Machine-learning estimates, not calculations

| Crystal | Functional | Remark | Result |
|---|---|---|---|
| Th(100) [Fm-3m] on a Mo3Al2C(100) [P4132] substrate | ML-estimated r²SCAN+rVV10 | - | work per unit area to separate the interface into two free surfaces 3.89 J/m^2 |
| HoTl(100) [Pm-3m] on a Bi3Se4(0001) [R-3m] substrate | ML-estimated r²SCAN+rVV10 | - | work per unit area to separate the interface into two free surfaces 2.91 J/m^2 |
| Zr3Al3C5(0001) [P63/mmc] on a PbI2(0001) [P63mc] [4H polytype] substrate | ML-estimated r²SCAN+rVV10 | this method failed a lab check: work of separation | work per unit area to separate the interface into two free surfaces 0.45 J/m^2 |
| InGaAs2(001) [P-4m2] [zincblende (100)] on a Cu2ZnGeSe4(001) [I-42m] substrate | ML-estimated r²SCAN+rVV10 | - | work per unit area to separate the interface into two free surfaces 1.02 J/m^2 |
| Ta(100) [Im-3m] on a TaN(10-10) [P-62m] substrate | ML-estimated r²SCAN+rVV10 | - | work per unit area to separate the interface into two free surfaces 4.48 J/m^2 |
| Cd(0001)/W5Si3(101) | ML-estimated r²SCAN+rVV10 | this method has passed no lab check, and failed one on pairs that react | reversible work per unit area to separate the interface into two free surfaces 2.18 J/m^2 |
| La2Pd2O5(100) [P42/m] on a CeO2(111) [Fm-3m] substrate | ML-estimated r²SCAN+rVV10 | - | work per unit area to separate the interface into two free surfaces 1.1 J/m^2 |
| Co2MnAl(100) [Fm-3m] on a SrHfO3(010) [Pnma] substrate | ML-estimated r²SCAN+rVV10 | this method failed a lab check: work of separation | work per unit area to separate the interface into two free surfaces 2.17 J/m^2 |
| F-43m ZnS(110) on R-3 BaSnF6(11-20) | ML-estimated r²SCAN+rVV10 | - | work per unit area to separate the interface into two free surfaces 0.26 J/m^2 |
| C2/m NbSb2(001) on Pm-3m Ti3AlC(111) | ML-estimated r²SCAN+rVV10 | - | work per unit area to separate the interface into two free surfaces 3.65 J/m^2 |
| NbSb2(001) [C2/m] on a BaAl2O4(0001) [P6322] substrate | ML-estimated r²SCAN+rVV10 | this method failed a lab check: work of separation | work per unit area to separate the interface into two free surfaces 1.69 J/m^2 |
| CuTe(001) [Pmmn] on a HfN(100) [Fm-3m] substrate | ML-estimated r²SCAN+rVV10 | - | work per unit area to separate the interface into two free surfaces 1.47 J/m^2 |